# Approximate values from a learned model for real and hypothetical materials

ML-DFT-r2SCAN run on Y5Er3MgB2O16 [Ia-3d, No. 230] finished: CBM effective mass = 0.72 m_e
ML-r2SCAN, without spin-orbit coupling, over all directions run on Rb2SrCeO4 [P1] finished: CBM effective mass = 39 m_e
ML-DFT-r2SCAN run on thulium oxysulfide [P-3m1, No. 164] finished: CBM effective mass = 0.65 m_e
ML-r2SCAN+U+rVV10 run on Cs2Rb2PuWBr12 [Cm, No. 8] finished: CBM effective mass = 13.6 m_e